Estimated by a model fitted to DFT

AlGaAs2(112) [P-4m2] [zincblende (110)]/CdS(100) [F-43m] by ML-r2SCAN+rVV10 => W_sep 0.79 J m-2
Fd-3m Ge(111) on Fmmm Cs2P3(111) by ML-r2SCAN+rVV10 => W_sep 0.51 J m-2
WSi2(101) [I4/mmm]/YF3(010) [Pnma] by ML-r2SCAN+rVV10 (remark: this method failed a lab check: work of separation) => W_sep 0.29 J m-2
Hf5Ge3(10-11) [P63/mcm]/Pd2B(110) [Pnnm] by ML-r2SCAN+rVV10 => W_sep 3.68 J m-2
Pd13Te3(100) [Fd-3m]/NbO(100) [Pm-3m] by ML-r2SCAN+rVV10 => W_sep 3.64 J m-2
CaTe(100) [Fm-3m]/GeO2(01-11) [P3121] by ML-r2SCAN+rVV10 => W_sep 1.37 J m-2
SrZn2P2(10-11) [P-3m1]/GaTe(20-1) [C2/m] by ML-r2SCAN+rVV10 => W_sep 0.3 J m-2
P63/mmc PdTe(10-11) on R-3m Ti8C5(01-12) by ML-r2SCAN+rVV10 => W_sep 2.42 J m-2
ScSe(100) [Fm-3m]/TiC(100) [Fm-3m] by ML-r2SCAN+rVV10 => W_sep 1.42 J m-2
ZrC(100) [Fm-3m]/Ag2BaGeS4(001) [I-42m] by ML-r2SCAN+rVV10 (remark: this method failed a lab check: work of separation) => W_sep 0.93 J m-2
NiSi2(111) [Fm-3m]/TaAs2(20-1) [C2/m] by ML-r2SCAN+rVV10 => W_sep 1.75 J m-2
TbHg(100) [Pm-3m]/ZrRh3(100) [Pm-3m] by ML-r2SCAN+rVV10 => W_sep 4.06 J m-2
Ti(10-10) [P63/mmc]/TbMg(100) [Pm-3m] by ML-r2SCAN+rVV10 => W_sep 2.77 J m-2
La2O3(0001) [P-3m1]/RbYS2(11-20) [R-3m] by ML-r2SCAN+rVV10 => W_sep 0.85 J m-2
Te(10-10) [P3121]/MgSb2O6(100) [P42/mnm] by ML-r2SCAN+rVV10 => W_sep 0.41 J m-2
Fm-3m YB12(110) on P-421c Pd4S(100) by ML-r2SCAN+rVV10 => W_sep 3.62 J m-2
Ti(0001) on IrO2(110) (rutile structure) by ML-r2SCAN+rVV10 (remark: this method has passed no lab check, and failed one on pairs that react) => W_sep 6.88 J m-2
Pm-3m LaMg(110) on Fm-3m NiSi2(110) by ML-r2SCAN+rVV10 => W_sep 3.05 J m-2
WO3(001) [P4/nmm]/TmOI(001) [P4/nmm] by ML-r2SCAN+rVV10 => W_sep 0.2 J m-2
Mo3Si(100) [Pm-3n]/Nb5Ge3(110) [I4/mcm] by ML-r2SCAN+rVV10 => W_sep 4.61 J m-2
Cu(111) on IrSi(011) (MnP structure) by ML-r2SCAN+rVV10 (remark: this method has passed no lab check, and failed one on pairs that react) => W_sep 3.15 J m-2
Fm-3m NbN(100) on I4/m Ta4N5(100) by ML-r2SCAN+rVV10 => W_sep 2.33 J m-2
LiPb(11-20) [R-3m]/CdSe(11-20) [P63mc] by ML-r2SCAN+rVV10 (remark: this method failed a lab check: work of separation) => W_sep 0.56 J m-2
Ag(111) [Fm-3m]/LaCd(111) [Pm-3m] by ML-r2SCAN+rVV10 => W_sep 2.06 J m-2